Task: estimate the ML-r²SCAN+rVV10 result for amorphous SiTiNbO$_x$ (Si:Ti:Nb = 75:15:10) (remark: a learned potential made the glass).
Answer: mean bond length 1.686 Å

Q: What does ML-r²SCAN+rVV10 give for amorphous Si-Mg-O-N (cation ratio Si:Mg = 93:7, N/(N+O) = 0.55) (remark: a learned potential made the glass)?
A: The mean bond length is 1.729 Å.

Q: What does ML-r²SCAN+rVV10 give for amorphous Si81Li10P9 oxide (remark: a learned potential made the glass)?
A: The mean bond length is 1.641 Å.

Q: What does ML-r²SCAN+rVV10 give for amorphous As14Ga14Ag11Se61 (remark: a learned potential made the glass)?
A: The mean bond length is 2.511 Å.